Machine-learning estimates, not calculations

{"compound": "crystalline InGaZnO4, with Ga and Zn ordered in rows", "system": "nearest-neighbor pair of tungsten at a gallium site and a fluorine atom occupying an oxygen site", "method": "estimated HSE06", "remark": "shallow levels aren't counted", "E(+3/+2) − E_VBM [eV]": 2.19}
{"compound": "α-quartz SiO2", "system": "single P atom replacing O directly beside Cu at an interstitial site", "method": "ML-predicted HSE06", "remark": "shallow levels aren't counted", "E(+4/+3) − E_VBM [eV]": 0}
{"compound": "cubic GaAs", "system": "Lu_Ga-H_i complex", "method": "ML-estimated HSE06", "remark": "shallow levels aren't counted", "ε(+1/-1) − E_V [eV]": 0.88}
{"compound": "monoclinic HfO2", "space_group": "P21/c", "system": "W on Hf's site next to interstitial Cr", "method": "ML-estimated HSE06", "remark": "shallow levels aren't counted", "energy of the -2/-3 transition above the valence band top [eV]": 5.44}
{"compound": "w-AlN", "system": "complex of a B atom occupying an Al site and a Li_i interstitial", "method": "ML-predicted HSE06", "remark": "shallow levels aren't counted", "transition level above valence band (+2/+1) [eV]": 0.05}
{"compound": "zinc-blende SiGe", "space_group": "F-43m", "system": "nearest-neighbour configuration of Zr on the Si sublattice and Al occupying one Ge site, an ordered alloy", "method": "estimated HSE06", "remark": "shallow levels aren't counted", "ε(0/-1) above the valence band maximum [eV]": 0.17}
{"compound": "beta-Si3N4", "system": "sodium atom occupying a silicon site next to a Ti_Si substitution", "method": "ML-estimated HSE06", "remark": "shallow levels aren't counted", "0/-1 level relative to the VBM [eV]": 0.93}
{"compound": "3C-SiC", "system": "Cr_i defect adjacent to one B atom in place of a host C atom", "method": "surrogate HSE06", "remark": "shallow levels aren't counted", "transition level above valence band (+3/+2) [eV]": 0.27}
{"compound": "diamond cubic Si", "space_group": "Fd-3m", "system": "one Pd atom in place of a host Si atom in the first coordination shell of one B atom in place of a host Si atom", "method": "ML-predicted HSE06", "remark": "shallow levels aren't counted", "energy of the +1/0 transition above the valence band top [eV]": 0.31}
{"compound": "β-Ga2O3", "system": "complex of Mn at a Ga site and a Zn_Ga substitution", "method": "ML-predicted HSE06", "remark": "shallow levels aren't counted", "(+2/+1) level measured from the valence band maximum [eV]": 0.29}
{"compound": "wurtzite GaN", "system": "As substituting for N immediately neighbouring a single Na atom replacing Ga", "method": "estimated HSE06", "remark": "shallow levels aren't counted", "0/-1 ionization level above the VBM [eV]": 1.2}
{"compound": "B1 MgO", "system": "defect pair of a substitutional F impurity at the O site and a vanadium interstitial", "method": "surrogate HSE06", "remark": "shallow levels aren't counted", "ε(2+/3+) − Ev [eV]": 3.45}